The numbers that follow are not calculations or measurements: all are machine-learned estimates of what the specified method would give. Some random noise has been added.

ML-r²SCAN relaxed separation energy per unit area for rock salt-structured ZrN(001) coated with Ta(110), with an amount of aluminum equivalent to 1 ML at the boundary (remark: not checked against measurements): about 1.56 J m-2.
We consider the interface between Cu(001) and Al-ended 211 MAX-structured V$_{2}$AlC(0001) containing phosphorus at a coverage of 1/3 ML (remark: this method has passed no lab check, and failed one on pairs that react), for which the ML-r²SCAN+rVV10 work of adhesion (energy per area to part the interface into relaxed surfaces, leaving the impurity where the energy is lower) is 1.93 J m-2.
The predicted solute segregation energy (energy with the dopant at its preferred interface site less that with it in the semiconductor) for the In_Si substitutional defect at the SiGe$_{3}$(001) face beneath a layer of a-Y$_{0.8}$Ta$_{0.2}$O$_{1.7}$ (remark: an idealized interface; a learned potential made the glass), using ML-r²SCAN, is -0.77 eV.
The ML-HSE06 prediction for the E$_{b}$ (energy cost of separating the pair) for neutral pair from neutral constituents of a complex of an Au dopant on an Al site and a Te dopant on an O site (AuAl–TeO) in θ-alumina (C2/m) is 2.11 eV.
The entry for Cu(111) on Ru-ended caesium chloride-structured RuSi(111) with an amount of nitrogen equivalent to 0.53 ML between them (remark: not checked against measurements) records the ML-r²SCAN relaxed film-substrate work of separation as 2.05 J m-2.
For a system consisting of Ni(111) on spinel-structured MgGa$_{2}$O$_{4}$(001) with 12.3 atoms/nm² of chlorine between them (remark: not checked against measurements), the ML-r²SCAN work of separation (relaxed, with the impurity staying on whichever surface gives the lower energy) is 0.08 J m-2.
We consider the Ag(001)/ζ-Fe2N-structured W$_{2}$C(111) boundary decorated with 9.2 atoms/nm² of magnesium (remark: this method has passed no lab check, and failed one on pairs that react), for which the ML-r²SCAN+rVV10 work of separation (relaxed, with the impurity staying on whichever surface gives the lower energy) is 2.6 J m-2.
System: $\mathrm{N_{O}}$-$\mathrm{W_{i}}$ in corundum (Al$_2$O$_3$); functional: ML-HSE06; binding energy (positive = bound) for neutral defects: about 5.4 eV.
For antimony occupying one Si site at the junction of Zr$_{5}$Ge$_{3}$ and SiGe(110) (remark: an idealized interface), ML-r²SCAN gives the minimum segregation energy (interface minus semiconductor interior, at the most favourable site) as about -1.1 eV.
The ML-r²SCAN prediction for the interfacial segregation energy of a single zinc interstitial at the boundary between Si(111) and a film of LaOs$_{2}$ (remark: an idealized interface) is -1.9 eV.
In this work, the relaxed separation work for zircon-structured ZrSiO$_{4}$(101) covered first with an amount of manganese equivalent to 0.69 ML and then with Rh(001) (remark: this method failed a lab check: a work of adhesion's change between two substrates) at the ML-r²SCAN+rVV10 level is about 2.7 J m-2.
In this work, the E_bind (positive = bound) for neutral defects for La on W's site next to interstitial Zn in 2H-WS2 (P63/mmc) at the ML-HSE06 level is about 2.4 eV.
